Approximate values from a learned model for real and hypothetical materials (not simulated directly).

Calculations on K8Sn4I7Cl8F in P-1 with ML-r2SCAN+rVV10 yield an energy separation ΔE to the next valence band of 0.18 eV.
With ML-r2SCAN, we obtain for SrMn2F6 in P-31m a bulk modulus B of 65 GPa.
With ML-r2SCAN, we obtain for TlPS2 in R-3m a polaron mass for electrons of 0.7 m0.
With ML-r2SCAN+rVV10, we obtain for Cu (001) on a polar orthorhombic hafnia-structured ZrO2 (210) substrate (remark: this method failed a lab check) an interfacial work of adhesion (bounded above by 2γ of the metal) of 1.2 J m-2.